Estimated by a model fitted to DFT

Within ML-estimated r2SCAN+rVV10, hexagonal zinc(0001) grown on orthorhombic SrSn(010) is found to have an ideal work of separation of 1.18 J m-2.
Within ML-estimated r2SCAN+rVV10, Fd-3m LuRh2(110) on P-421c Pd4S(001) is found to have an ideal work of separation of 3.87 J m-2.
Within ML-estimated r2SCAN+rVV10, baddeleyite-structured zirconia(−111) covered by lithium(110) (remark: this method failed a lab check: a work of adhesion's change between two substrates) is found to have an ideal work of separation of 1.26 J m-2.
Within ML-estimated r2SCAN+rVV10, rhombohedral PdCoO₂(01-12) grown on hexagonal dihafnium sulfide (10-12) is found to have an ideal work of separation of 3.87 J m-2.